Estimates for ideal, clean interfaces

Q: What does surrogate r2SCAN+rVV10 give for the Pm-3n Mo3Si(111)/R-3m Pt2Te3(0001) interface?
A: The ideal work of separation is 2.27 J/m^2.

Q: What does surrogate r2SCAN+rVV10 give for the Pmmn Cu3Al(021)/Cmcm Y3Ge4(001) interface?
A: The ideal work of separation is 2.16 J/m^2.

Q: What does surrogate r2SCAN+rVV10 give for the I4/mmm MoSi2(001)/C2/m Sr2Ru3O10(100) interface?
A: The ideal work of separation is 2.56 J/m^2.

Task: estimate the surrogate r2SCAN+rVV10 result for Tl(0001) in contact with ZrN(001) (remark: this method has passed no lab check, and failed one on pairs that react).
Answer: ideal work of separation 1.17 J/m^2

Q: What does surrogate r2SCAN+rVV10 give for the I4/mmm WSi2(101)/Pnma BaBr2(001) interface (remark: this method failed a lab check: work of separation)?
A: The ideal work of separation is 0.44 J/m^2.

Q: What does surrogate r2SCAN+rVV10 give for the P4/mmm TiAlN2(001) [rock salt (100)]/F-43m GaSb(110) interface (remark: this method failed a lab check: work of separation)?
A: The ideal work of separation is 1.18 J/m^2.

Q: What does surrogate r2SCAN+rVV10 give for the Fd-3m ZrMo2(110)/I4/mmm MoSi2(101) interface?
A: The ideal work of separation is 4.53 J/m^2.

Task: estimate the surrogate r2SCAN+rVV10 result for Sr(001) in contact with Ti-terminated Ti2GaC(0001) (remark: this method has passed no lab check, and failed one on pairs that react).
Answer: ideal work of separation 1.67 J/m^2